Formula, Symmetry, Functional, Result
Na4SrLi2CaCl10, "C2, #5", ML-r2SCAN+rVV10, electron mass parallel to the c-axis 0.5 m_e
Sc3GaN7, "Cmcm, #63", ML-r2SCAN meta-GGA, C13 106 GPa